Properties predicted by machine learning for possibly hypothetical materials (not first-principles results):

ML-DFT-r2SCAN predicts that monoclinic Ta12MoO33 (C2) has an estimated smallest valence-to-conduction band separation at the same k-point of 3.0 eV.
ML-DFT-r2SCAN predicts that LiYP2O7 (P21) has an estimated smallest valence-to-conduction band separation at the same k-point of 6.4 eV.
ML-DFT-HSE06 gives orthorhombic CaHoAgSe2S (Cmcm) (remark: 4f levels left out) an estimated smallest valence-to-conduction band separation at the same k-point of 2.4 eV.
ML-DFT-HSE06 predicts that Lu3TaZnCr2O11 (P-62m) has an estimated smallest valence-to-conduction band separation at the same k-point of 4.2 eV.
ML-DFT-HSE06 gives tetragonal Ag2LaInTe4 (I-42m) an estimated smallest valence-to-conduction band separation at the same k-point of 1.4 eV.
ML-DFT-r2SCAN predicts that monoclinic RbNbAg6MoO9 (C2/m) has an estimated smallest valence-to-conduction band separation at the same k-point of 1.3 eV.
ML-r²SCAN+rVV10 predicts that monoclinic Li4AuFI2 (P2/m) has an estimated smallest valence-to-conduction band separation at the same k-point of 2.4 eV.
ML-DFT-r2SCAN gives orthorhombic MgHf2TaN5 (Cmc21) an estimated smallest valence-to-conduction band separation at the same k-point of 1.3 eV.
ML-DFT-r2SCAN predicts that rhombohedral FrNpF6 (R-3) has an estimated smallest valence-to-conduction band separation at the same k-point of 1.4 eV.
ML-r²SCAN+U gives NpVO5 (Pbcm) an estimated smallest valence-to-conduction band separation at the same k-point of 1.3 eV.
ML-DFT-r2SCAN predicts that monoclinic Mg5Ge2Si3N10 (P21) has an estimated smallest valence-to-conduction band separation at the same k-point of 3.9 eV.
ML-DFT-HSE06 gives cubic NiIr(CO)6 (Fm-3m) an estimated smallest valence-to-conduction band separation at the same k-point of 3.9 eV.
ML-DFT-HSE06 gives monoclinic SiAsSe (C2/m) an estimated smallest valence-to-conduction band separation at the same k-point of 1.7 eV.
ML-DFT-r2SCAN predicts that orthorhombic Ba2LiAc2ScBeS8 (Cmcm) has an estimated smallest valence-to-conduction band separation at the same k-point of 2.0 eV.
ML-DFT-r2SCAN predicts that rhombohedral Er2ZnO4 (R-3c) (remark: 4f levels left out) has an estimated smallest valence-to-conduction band separation at the same k-point of 3.4 eV.
ML-DFT-HSE06 predicts that Au2I5Cl (Amm2) has an estimated smallest valence-to-conduction band separation at the same k-point of 1.0 eV.
ML-DFT-HSE06 gives monoclinic Mg9Ga3Mo2N13 (P2/m) an estimated smallest valence-to-conduction band separation at the same k-point of 2.2 eV.
ML-r²SCAN0 predicts that trigonal GaTeBr (P3m1) has an estimated smallest valence-to-conduction band separation at the same k-point of 3.4 eV.
ML-DFT-r2SCAN gives triclinic Ca3Tl4Zn3O12 (P-1) an estimated smallest valence-to-conduction band separation at the same k-point of 0.8 eV.
ML-DFT-HSE06 predicts that C26H32F2Se2 (P-1) has an estimated smallest valence-to-conduction band separation at the same k-point of 3.6 eV.
ML-DFT-HSE06 predicts that orthorhombic K3LiSi4 (Pnma) has an estimated smallest valence-to-conduction band separation at the same k-point of 2.2 eV.
ML-r²SCAN+U gives tetragonal Ca2CuSi2O7 (P-421m) an estimated smallest valence-to-conduction band separation at the same k-point of 2.0 eV.
ML-DFT-HSE06 predicts that CuMn2AlO6 (Ibca) has an estimated smallest valence-to-conduction band separation at the same k-point of 1.6 eV.
ML-DFT-r2SCAN gives K2MgSnTe4 (I-42m) an estimated smallest valence-to-conduction band separation at the same k-point of 1.5 eV.